{"compound": "melt-quenched amorphous Al₀.₅₁W₀.₂₃Se₀.₂₆", "method": "ML-r2SCAN+rVV10", "remark": "a learned potential made the glass", "density [g/cm³]": 6.6}
{"compound": "melt-quenched amorphous Si₀.₂₉Sb₀.₀₇Se₀.₄₅S₀.₁₉", "method": "ML-r2SCAN+rVV10", "remark": "a learned potential made the glass", "density [g/cm³]": 3.2}
{"compound": "a-Zr₀.₄₆Ti₀.₄₄Ni₀.₁", "method": "ML-DFT (r2SCAN)", "remark": "a learned potential made the glass", "density [g/cm³]": 5.9}
{"compound": "glassy ZnAlGeOx (Zn:Al:Ge = 69:24:7)", "method": "ML-r2SCAN+rVV10", "remark": "a learned potential made the glass", "density [g/cm³]": 4.8}
{"compound": "melt-quenched amorphous Ge₀.₂₇As₀.₂₆Se₀.₄₇", "method": "ML-r2SCAN+rVV10", "remark": "a learned potential made the glass", "density [g/cm³]": 4.5}
{"compound": "melt-quenched amorphous Te₀.₆₆Zr₀.₂₄Si₀.₁O₂", "method": "ML-r2SCAN+rVV10", "remark": "a learned potential made the glass", "density [g/cm³]": 5.1}
{"compound": "melt-quenched amorphous aluminum silicon boron oxynitride (Si/(Al+Si+B) = 0.14, B/(Al+Si+B) = 0.08, N/(N+O) = 0.49)", "method": "ML-r2SCAN+rVV10", "remark": "a learned potential made the glass", "density [g/cm³]": 3.0}
{"compound": "amorphous Si44La41Ti15 oxide", "method": "ML-r2SCAN+rVV10", "remark": "a learned potential made the glass", "density [g/cm³]": 4.5}